- junction between Ba$_{0.5}$Pb$_{0.5}$Hf$_{0.25}$Ti$_{0.75}$O$_{3}$ and Pb$_{0.5}$Ca$_{0.5}$SnO$_{3}$, coherently strained to (001)-oriented PbHf$_{0.75}$Sn$_{0.25}$O$_{3}$: an ML model of a dielectric-dependent hybrid + spin-orbit coupling (remark: this method failed a lab check) VBM of Ba$_{0.5}$Pb$_{0.5}$Hf$_{0.25}$Ti$_{0.75}$O$_{3}$ relative to Ca$_{0.5}$Pb$_{0.5}$SnO$_{3}$ 0.03 eV
- Sr$_{3}$BiN (110) (Pm$\bar{3}$m)/Ca$_{2}$Pt$_{3}$O$_{8}$ (0001) (R$\bar{3}$m) interface: ML-r2SCAN+rVV10 with HSE06 band edges VBM of Sr$_{3}$BiN relative to Ca$_{2}$Pt$_{3}$O$_{8}$ 2.09 eV